Estimates, from a fitted model

ML-estimated maximum zone-centre phonon frequency (Ca2MnAsP): 339 cm⁻¹
ML-estimated maximum zone-centre phonon frequency (NSi): 992 cm⁻¹
ML-estimated maximum zone-centre phonon frequency (K4Si19Cr4): 489 cm⁻¹
ML-estimated maximum zone-centre phonon frequency (ScCu3.8As0.2In): 282 cm⁻¹
ML-estimated maximum zone-centre phonon frequency (Fe0.5892Ni0.3928Cr2.006Al0.004O4): 690 cm⁻¹